Neural-network predictions for materials that may not exist (not calculations)

an ML model of a dielectric-dependent hybrid + SOC gives the junction between KNbO3 and NaNb0.75Sb0.25O3, pseudomorphic on Ba0.5Ca0.5HfO3(001) (remark: this method failed a lab check) a conduction band offset (NaNb0.75Sb0.25O3 relative to KNbO3) of 0.20 eV.
ML-r²SCAN+rVV10 predicts that ordered Sb2Te1.5Se1.5 (Pmc2_1, #26) has an estimated electronic band gap of 0.60 eV.